Q: What does ML-DFT (r2SCAN) give for Zr5GaBi (P-6)?
A: The longitudinal wave speed cL is 4.67 km s⁻¹.

Task: estimate the ML-DFT (r2SCAN) result for Ca2ZnTaO6 (R3).
Answer: longitudinal wave speed cL 5.69 km s⁻¹

Q: What does ML-DFT (r2SCAN) give for La2MgNi3Si4 (P-4m2)?
A: The longitudinal wave speed cL is 5.97 km s⁻¹.

Q: What does ML-DFT (r2SCAN) give for HfSb (P4/nmm)?
A: The longitudinal wave speed cL is 3.90 km s⁻¹.

Task: estimate the ML-DFT (r2SCAN) result for Nb5AlSbN3 (C2/m).
Answer: longitudinal wave speed cL 6.36 km s⁻¹

Task: estimate the ML-DFT (r2SCAN) result for AlHf4N3 (P63/mmc).
Answer: longitudinal wave speed cL 5.76 km s⁻¹

Q: What does ML-DFT (r2SCAN) give for Zr5Sc3Mn3Pd14 (Cmcm)?
A: The longitudinal wave speed cL is 4.86 km s⁻¹.

Q: What does ML-DFT (r2SCAN) give for Mg2Zr5Zn2Cd2O16 (P-1)?
A: The longitudinal wave speed cL is 6.51 km s⁻¹.